Surrogate-model predictions (not simulated directly)

[ML-r2SCAN] CaAu6Ge2 (space group P6/mmm): formation enthalpy = -0.20 eV per atom
[ML-r2SCAN+rVV10] CuAs7PS7Br (space group P21/c): formation enthalpy = -0.20 eV per atom